Estimates, from a fitted model

For each compound: ML-estimated average volume per atom [Å³]; ML-estimated Debye temperature [K]; ML-estimated formation enthalpy [eV atom⁻¹]; ML-estimated volume modulus [GPa]; ML-estimated Hill shear modulus [GPa]
Sr<sub>2</sub>FeF<sub>7</sub> 13.94 354 -3.57 62 28.7
Ag<sub>4</sub>BiAuC<sub>12</sub>Cl<sub>20</sub>F<sub>6</sub> 21.9 133 -0.51 9.2 3.97
K<sub>2</sub>Gd<sub>4</sub>Cl<sub>9</sub>O<sub>2</sub> 23.5 226 -2.85 39.5 18.3
orthorhombic CuAsLi<sub>3</sub>O<sub>5</sub> (Pbca, #61) 10.67 480 -1.84 65 37.1
ordered Rb<sub>1.5</sub>Li<sub>1.5</sub>InF<sub>6</sub> 15.04 293 -3.01 36.6 19.5
Sr2Ti2In2OF2 18.49 260 -2.13 69 37.9
rhombohedral SiMoSb<sub>3</sub>O<sub>11</sub> (R-3c, #167) 13.64 376 -1.90 54 42.8
La<sub>2</sub>SiTeO<sub>4</sub> 16.82 329 -3.26 101 44.7
K<sub>2</sub>Na<sub>3</sub>As<sub>3</sub>O<sub>10</sub> 15.07 347 -1.89 38.8 21.1
ordered CsMg<sub>0.75</sub>Cd<sub>0.25</sub>F<sub>3</sub> 16.34 316 -3.35 50 28.7
ErSrAs2Ag 24.2 246 -1.13 59 36.9
V<sub>9</sub>Cs<sub>2</sub>F<sub>2</sub>N<sub>2</sub>Se<sub>2</sub> 16.26 315 -1.17 83 46.3
KTi0.7Pt0.3H2S2O9 (P21/m) 12.63 335 -1.74 28.2 17.9
CoMoP8 14.41 675 -0.39 158 121
YGeSe 22.8 295 -1.41 73 42.1
Na2CdP2CoO8 11.81 447 -2.25 76 36.1
RbReBr<sub>4</sub> 34.1 99.7 -1.04 8.8 4.41
CeLu<sub>6</sub>Al<sub>2</sub>S<sub>14</sub> 22.1 275 -2.09 76 33.0
CaCuTlCl<sub>7</sub> 26.5 156 -1.34 14.9 6.9
CeSi<sub>2</sub>C<sub>2</sub> 13.97 526 -0.52 139 93
RbSi<sub>2</sub>H<sub>6</sub>ClO<sub>4</sub> 13.68 280 -1.42 16.5 9.2
Rb<sub>3</sub>InGe<sub>5</sub>H<sub>2</sub>O<sub>14</sub> 14.98 328 -1.90 48.6 26.3
ErCuTe2Se6Cl (P21/c, #14) 26.7 176 -0.60 30.1 14.6
Cs3YbTe3O12 (R3c) 17.78 273 -1.86 57 28.7